Approximate values from a learned model for real and hypothetical materials:

compound, symmetry, system, functional, ionization potential [eV]
CaAg2SiTe4, I-42m, (110) surface, ML-r²SCAN+rVV10, 5.39
ordered Cs0.5Li1.5ScBTe4, "P1, no. 1", (1-12)-oriented surface, ML-r2SCAN, 4.91
Y3AlS6, "Cmc21, no. 36", (110)-oriented surface, ML-r²SCAN+rVV10, 5.74
La6Mg10Al2SiN16, "Pc, no. 7", (011)-oriented surface, ML-r2SCAN, 3.11
BaTeO4, "I41/a, no. 88", (001)-oriented surface, ML-r2SCAN, 7.06
LiAlS2, "P-4m2, no. 115", (001)-oriented surface, ML-r2SCAN, 4.39
Cu2BeSnTe4, "I-4, no. 82", (100)-oriented surface, ML-r2SCAN, 4.78
ScAl2N3, "P63mc, no. 186", (21-30)-oriented surface, ML-r2SCAN, 4.88